Estimates, from a fitted model

# ML-estimated band gap [eV]; ML-estimated bulk modulus [gigapascals]
Tl₈Te₁₀ZnSn₃Cu₂: 0.55, 25
Ba₂CuMoO₆: 2.03, 110
Dy5Se7: 1.70, 76
NaLu₇Se₁₁: 2.05, 62
Cs₃Bi₁.₁₅Sb₀.₈₅Br₉: 2.39, 14
Cs₂Pt₀.₄Pd₀.₆Cl₆: 1.87, 12
Si₂F: 1.25, 44
Cs₂SiAg₂S₄: 3.25, 22
NdZn₃P₃: 0.50, 73
Gd₄AlS₉P₀.₅As₀.₅: 2.51, 67
Li₂Nb₄Se₄O₁₉: 3.61, 50
HgSn3O6S6N6Cl2: 2.75, 17
Al0.97Sr0.03O: 4.13, 140
BeGa3PtN5: 2.32, 220
Cs₆Sn₃GeSe₁₀: 1.93, 14
Ag₁.₈S₀.₉₂Se₀.₀₈: 1.07, 58
CuGa₂Se₃I: 2.04, 40
Lu₀.₉Eu₀.₁PO₄: 8.04, 160
Ba₂TaGaO₆ (I4/m, tetragonal): 4.35, 160
Zn₂SiSe₄: 2.96, 49
V₀.₉₈Mo₀.₀₂O₂: 0.64, 190
BaZn₂Sn₀.₃As₁.₇: 0.41, 54
Rb₂Al₁₆Cd₃O₂₈: 5.33, 120
GdO11RuV3: 1.65, 90
KAlO₃: 4.93, 61
KGa₂Ag₃Se₅: 1.90, 38
HoHf₂F₁₁: 9.24, 72
Ba11Ru4O24: 1.24, 90
Ca₅H₁₀C₄O₁₈: 6.83, 50
Rb₂NaFeCl₆: 2.20, 22
Ho₀.₆Bi₁.₄O₃: 2.71, 74
CsTlSe₀.₉₉Te₀.₀₁ (P4/nmm, tetragonal): 1.72, 16